Machine-learning estimates, not calculations

surrogate r2SCAN+rVV10 predicts that a rhombohedral bismuth (01-12)/tetragonal copper dialuminide (101) stack has a W_sep of 1.3 J m⁻².
surrogate r2SCAN+rVV10 gives a tetragonal titanium aluminide (101)/tetragonal Mo5Ge3 (110) stack a W_sep of 3.7 J m⁻².
surrogate r2SCAN+rVV10 predicts that a tetragonal Pd4Se (110)/trigonal germanium dioxide (10-10) stack (remark: this method failed a lab check: work of separation) has a W_sep of 2.2 J m⁻².
surrogate r2SCAN+rVV10 predicts that a cubic ruthenium aluminide (110)/orthorhombic strontium hafnate (001) stack (remark: this method failed a lab check: work of separation) has a W_sep of 1.6 J m⁻².
surrogate r2SCAN+rVV10 gives scandium (0001) on Ti-ended titanium tin carbide (0001) (remark: this method has passed no lab check, and failed one on pairs that react) a W_sep of 3.4 J m⁻².
surrogate r2SCAN+rVV10 gives a fcc copper (100)/orthorhombic YGe (111) stack a W_sep of 2.3 J m⁻².
surrogate r2SCAN+rVV10 predicts that a cubic TmMg (110)/orthorhombic molybdenum trioxide (100) stack (remark: this method failed a lab check: work of separation) has a W_sep of 4.6 J m⁻².
surrogate r2SCAN+rVV10 gives Ta(110) on MoN(10−11) (δ-MoN structure) (remark: this method has passed no lab check, and failed one on pairs that react) a W_sep of 4.6 J m⁻².
surrogate r2SCAN+rVV10 predicts that P63/mmc MgMoN2(10-12) on P-4m2 AlInP2(100) [zincblende (110)] has a W_sep of 1.7 J m⁻².
surrogate r2SCAN+rVV10 gives an oP10-CrB4 (101)/body-centered cubic tungsten (111) stack a W_sep of 4.6 J m⁻².
surrogate r2SCAN+rVV10 gives a D03-ordered triiron aluminide (111)/monoclinic barium bismuthate (111) stack (remark: this method failed a lab check: work of separation) a W_sep of 3 J m⁻².
surrogate r2SCAN+rVV10 gives a tetragonal barium molybdate (001)/monoclinic Gd3BiO3 (100) stack a W_sep of 1 J m⁻².
surrogate r2SCAN+rVV10 gives a rhombohedral molybdenum diboride (10-11)/cubic cobalt aluminide (110) stack a W_sep of 4.7 J m⁻².
surrogate r2SCAN+rVV10 predicts that a CsCl-type VTc (111)/hafnium oxide (010) (Pbca) stack (remark: this method failed a lab check: work of separation) has a W_sep of 2.6 J m⁻².
surrogate r2SCAN+rVV10 gives C2/m Ni3Sn4(100) on P4/mmm CuAu(110) a W_sep of 2.5 J m⁻².
surrogate r2SCAN+rVV10 predicts that a cubic TaIr3 (100)/cubic strontium oxide (100) stack (remark: this method failed a lab check: work of separation) has a W_sep of 1.2 J m⁻².
surrogate r2SCAN+rVV10 gives a body-centered cubic radium (110)/rhombohedral HgIn (11-20) stack a W_sep of 1.4 J m⁻².
surrogate r2SCAN+rVV10 predicts that a tetragonal tungsten monoboride (001)/antifluorite diiridium phosphide (110) stack has a W_sep of 4.2 J m⁻².
surrogate r2SCAN+rVV10 gives Cu3Au (111) on strontium fluoride (111) (remark: this method failed a lab check: a work of adhesion's change between two substrates) a W_sep of 0.5 J m⁻².
surrogate r2SCAN+rVV10 gives P63/mmc CuS(0001) on Fm-3m Rh(100) a W_sep of 2.9 J m⁻².
surrogate r2SCAN+rVV10 gives a face-centered cubic rhodium (110)/titanium disilicide (010) (Cmcm) stack a W_sep of 5.2 J m⁻².
surrogate r2SCAN+rVV10 predicts that an orthorhombic SrSn (010)/trigonal strontium metaantimonate (11-20) stack (remark: this method failed a lab check: work of separation) has a W_sep of 1.7 J m⁻².
surrogate r2SCAN+rVV10 predicts that R-3m GeSb2Te4(0001) on F-43m GaSb(111)A has a W_sep of 0.4 J m⁻².
surrogate r2SCAN+rVV10 gives a WC-type zirconium monotelluride (10-10)/matlockite-type neodymium oxychloride (001) stack (remark: this method failed a lab check: work of separation) a W_sep of 0.2 J m⁻².
surrogate r2SCAN+rVV10 gives P4/nmm PrOCl(001) on C2221 BaNb2O6(021) a W_sep of 0.4 J m⁻².
surrogate r2SCAN+rVV10 gives a B2 TbZn (100)/orthorhombic SrGd2O4 (001) stack (remark: this method failed a lab check: work of separation) a W_sep of 1.5 J m⁻².
surrogate r2SCAN+rVV10 gives a tetragonal CoPt (001)/cubic antiperovskite Na3OCl (110) stack (remark: this method failed a lab check: work of separation) a W_sep of 0.7 J m⁻².
surrogate r2SCAN+rVV10 predicts that molybdenum (110) on thorium dioxide (110) (remark: this method failed a lab check: a work of adhesion's change between two substrates) has a W_sep of 1.4 J m⁻².
surrogate r2SCAN+rVV10 gives a cubic ruthenium aluminide (100)/hexagonal YGa2 (10-11) stack a W_sep of 4.5 J m⁻².
surrogate r2SCAN+rVV10 gives a cubic zirconium carbide (100)/titanium disilicide (010) (Fddd) stack a W_sep of 2.3 J m⁻².
surrogate r2SCAN+rVV10 gives cerium (001) on molybdenum dioxide (010) (remark: this method has passed no lab check, and failed one on pairs that react) a W_sep of 3.2 J m⁻².
surrogate r2SCAN+rVV10 gives P6/mmm HfB2(0001) on Fm-3m Rh2P(111) a W_sep of 4.2 J m⁻².